Approximate values from a learned model (not first-principles results).

When a film of Pd(111) on SiC(110) [F-43m] is calculated with ML-r2SCAN+rVV10 with HSE06 band edges (remark: this method failed a lab check), the electron barrier is 0.82 eV. When a film of LaMg(110) on MgSiAs2(001) is calculated with ML-r2SCAN+rVV10 with HSE06 band edges (remark: this method failed a lab check), the electron barrier is 0.56 eV.